# Learned estimates of DFT results (not simulated directly)

compound & method & unrelaxed separation energy per unit area [J/m^2] \\
\hline
monolayer ZrSe2 on Os(0001) & ML-r2SCAN+rVV10 & 1.47 \\
Pb(100) contact to monolayer InSe & ML-r2SCAN+rVV10 & 0.30 \\
NbN(100) contact to monolayer GaTe & ML-r2SCAN+rVV10 & 0.86 \\
monolayer WSi2N4 on Ca2N & ML-r2SCAN+rVV10 & 0.77 \\
As(0001) contact to monolayer BiOI & ML-r2SCAN+rVV10 & 0.23 \\
RuAl(110) contact to monolayer MoSSe (Se side down) & ML-r2SCAN+rVV10 & 1.33 \\
monolayer ZrSe3 on NbS2 & ML-r2SCAN+rVV10 & 0.33 \\
NbN(100) contact to monolayer TiS$_{3}$ & ML-r2SCAN+rVV10 & 2.42 \\
Cd(0001) contact to monolayer BiOBr & ML-r2SCAN+rVV10 & 0.33 \\
monolayer MoSSe (S side down) on Ti(11-20) & ML-r2SCAN+rVV10 & 5.00 \\
1T-TaSe$_{2}$ contact to monolayer ZrNCl & ML-r2SCAN+rVV10 & 0.24 \\
monolayer WSe2 on Ni(111) & ML-r2SCAN+rVV10 & 1.07 \\